Surrogate-model predictions

crystal; method; remark; separation work [J m⁻²]
tetragonal InGaP₂(100) [zincblende (110)] grown on cubic Rb₂SnCl₆(110); ML-estimated r2SCAN+rVV10; -; 0.2
hexagonal Ta₂GaC(0001) grown on tetragonal ThOTe(001); ML-estimated r2SCAN+rVV10; this method failed a lab check: work of separation; 1.5
orthorhombic VB(010) grown on A15 Nb₃Te(110); ML-estimated r2SCAN+rVV10; -; 5.3
trigonal GeO₂(101̄1) grown on orthorhombic Ta₃I₇(001); ML-estimated r2SCAN+rVV10; -; 0.2
orthorhombic ScGe(001) grown on cubic V₃Sb(110); ML-estimated r2SCAN+rVV10; -; 3.6
tetragonal Ni₂B(211) grown on cubic LaNi₂(100); ML-estimated r2SCAN+rVV10; -; 3.5
P63/mmc Os(10-10) on R-3m Y2C(10-14); ML-estimated r2SCAN+rVV10; -; 3.5
tetragonal BaS₃(101) grown on TiSi2-type RuAl₂(001); ML-estimated r2SCAN+rVV10; -; 1.2